Machine-learning estimates, not calculations

1. rutile TiO2 [P42/mnm], Ga on Ti's site next to Li on Ti's site: estimated DFT-HSE06 (remark: shallow levels aren't counted) (0/-) thermodynamic transition level above the valence band edge 0.41 eV
2. cubic boron nitride, Ge-Ta pair (Ge_{B}–Ta_{B}): estimated DFT-HSE06 (remark: shallow levels aren't counted) (+/0) thermodynamic transition level above the valence band edge 4.45 eV